According to ML-r²SCAN+rVV10, ordered CrTeI0.5Cl0.5 (#2) has a cohesive energy of 3.30 eV per atom.
According to ML-DFT (r2SCAN), Cr4Ru15 (P63/m) has a cohesive energy of 5.56 eV per atom.
According to ML-r²SCAN+rVV10, Sn2OBr2 (#12) has a cohesive energy of 3.62 eV per atom.
According to ML-DFT (r2SCAN), Tb10O10TeSe4 (#164) has a cohesive energy of 6.69 eV per atom.